NiCeS3 sample notes — ML-estimated high-frequency dielectric constant should be 15.

Subject: Ga2Ta (No. 70) ML-estimated formation enthalpy
Hi, the value is -0.16 eV atom⁻¹.

At room temperature, WIn2Al4O12 has an ML-estimated volume per atom V₀ of 10.52 Å³.

The accepted ML-estimated fundamental gap of W0.6Te0.4O3 is 2.6 eV.